ML-DFT (r2SCAN) predicts that ZrZnN2 (Pna21, #33) (remark: without LO-TO splitting) has a highest-frequency Γ mode without LO–TO splitting of 738 cm^-1.